Machine-learning estimates, not calculations

{"formula": "CrB-type TaB (001)/cubic SrPd₂ (110)", "xc": "estimated r2SCAN+rVV10", "work of separation per unit area [J/m^2]": 3.51}